tetragonal Ga2MoRuCa (I-4m2) by ML-r2SCAN meta-GGA => bare Drude plasma energy 3.22 eV
Zr2NbGe (P4/mmm) by ML-r2SCAN meta-GGA => bare Drude plasma energy 4.18 eV
orthorhombic Pd8RhY4 (Pmm2) by ML-r2SCAN meta-GGA => bare Drude plasma energy 3.15 eV
tetragonal La8Ge2PPt2N3 (I4/mmm) by ML-r2SCAN meta-GGA => bare Drude plasma energy 1.68 eV
orthorhombic In7Pt5Ba (Imm2) by ML-r2SCAN meta-GGA => bare Drude plasma energy 3.60 eV
monoclinic Fe2GaTi3Hf6Si6 (Cm) by ML-r2SCAN meta-GGA => bare Drude plasma energy 1.79 eV
cubic SnIn3Pd2 (Pn-3m) by ML-r2SCAN meta-GGA => bare Drude plasma energy 6.66 eV
tetragonal Au3Rh3Sn8Y4 (P-42m) by ML-r2SCAN+rVV10 => bare Drude plasma energy 3.85 eV
tetragonal Sn2Y2Sr2Se (I4/mmm) by ML-r2SCAN meta-GGA => bare Drude plasma energy 1.57 eV
monoclinic Ni3Co2Ti4 (C2/m) by ML-r2SCAN meta-GGA => bare Drude plasma energy 2.64 eV
Co9Ni9Pt2W4 (P-1) by ML-r2SCAN meta-GGA => bare Drude plasma energy 2.72 eV
Zr3Ir2AuZn3 (P-62m) by ML-r2SCAN meta-GGA => bare Drude plasma energy 3.59 eV
hexagonal AgNiSr2P2 (P-6m2) by ML-r2SCAN meta-GGA => bare Drude plasma energy 3.30 eV
orthorhombic Al2CuY2 (Immm) by ML-r2SCAN meta-GGA => bare Drude plasma energy 3.42 eV
orthorhombic Sn3GaCa4 (Pmm2) by ML-r2SCAN meta-GGA => bare Drude plasma energy 2.48 eV
monoclinic BeGaPd6Sr2 (C2/m) by ML-r2SCAN meta-GGA => bare Drude plasma energy 3.97 eV
trigonal Pt7Fe7In9Al8Y (P3m1) by ML-r2SCAN meta-GGA => bare Drude plasma energy 3.24 eV
Ca4Co3Sn2Au (Immm) by ML-r2SCAN meta-GGA => bare Drude plasma energy 2.43 eV
monoclinic Rh4RuCr (C2/m) by ML-r2SCAN meta-GGA => bare Drude plasma energy 5.45 eV
monoclinic ordered YIn0.5Ga0.5 (P2_1/m) by ML-r2SCAN meta-GGA => bare Drude plasma energy 3.12 eV
hexagonal Zr5F3 (P6_3/mcm) by ML-r2SCAN meta-GGA => bare Drude plasma energy 2.15 eV
tetragonal RuFeMnSc (P4mm) by ML-r2SCAN meta-GGA => bare Drude plasma energy 3.43 eV
tetragonal Sn3AlSr (I4mm) by ML-r2SCAN meta-GGA => bare Drude plasma energy 5.97 eV
tetragonal Au6RhGe2 (P4/mmm) by ML-r2SCAN meta-GGA => bare Drude plasma energy 5.42 eV